These calculated values have been blurred a little, so none is exact

Within approximate HSE06, a complex of the Ge-on-C substitution and an interstitial C atom at nearest-neighbour separation in C in Fd-3m is found to have an equilibrium binding energy at mid-gap of 1.7 eV.

Within approximate HSE06, the Al_Ti-Nb_Ti pair in rutile TiO2 in P42/mnm (remark: sensitive to the host's soft mode) is found to have a transition level above valence band (+2/+1) of 1.01 eV.

Substitutional Ta on the Zr site with Si at a site normally held by Zr as its nearest neighbour in monoclinic ZrO2 was studied in approximate HSE06, where its binding energy (positive if they attract) (between neutral defects) equals 0.16 eV.

P in place of one Si atom paired with a Si_i interstitial in diamond cubic Si in Fd-3m was studied in approximate HSE06 (remark: P_Si–Si_i(-1) has rearranged away from the named sites), where its binding energy for E_F pinned at the conduction band's bottom equals 1.84 eV.

An interstitial H atom directly beside a single F interstitial in fluorite CaF2 was studied in approximate HSE06, where its stabilization energy of the pair in F_i(-1) + H_i(-1) → F_i–H_i(-2) equals -0.07 eV.

Within approximate HSE06, the nearest-neighbour configuration of the Ga-on-Hf substitution and substitutional Y on the Zr site in Hf0.5Zr0.5O2 in hafnia's polar orthorhombic form, with Hf and Zr in alternate (001) planes is found to have a binding energy (positive if they attract) (Ga_Hf(0) + Y_Zr(0) → Ga_Hf–Y_Zr(0)) of 1.26 eV.

W on the Ta site paired with a Ta vacancy in bcc Ta was studied in approximate r2SCAN, where its activation energy for migration (in all three dimensions) equals 1.46 eV.

The Ca_Al-Ge_Al pair in sapphire (Al2O3) was studied in approximate HSE06, where its binding energy associated with Ca_Al(-1) + Ge_Al(+1) → Ca_Al–Ge_Al(0) equals 0.69 eV.

Within approximate HSE06, a vacancy left by a missing O atom adjacent to the O monovacancy in wurtzite ZnO in P63mc (remark: v_O–v_O(+4) may not be converged) is found to have a Fermi-level-dependent binding energy at the valence band's top of -1.71 eV.

F migration by the vacancy mechanism in GaN in P63mc (wurtzite, on N's site, paired with a vacancy of N, charge +3) was studied in approximate r2SCAN (remark: The guest and the vacancy have formal charges of one sign, so they may repel, and be kept together only by the definition), where its migration barrier (within the (0 0 1) plane) equals 3.14 eV.

A H interstitial in bulk 2H-WSe2 was studied in approximate HSE06, where its E(+1/0) − E_VBM equals 1.34 eV.

Ge on Y's site next to a vacancy of Y in bixbyite Y2O3 was studied in approximate HSE06 (remark: Ge_Y–v_Y(-4) may not be converged), where its transition level for -2/-4 relative to the VBM equals 4.56 eV.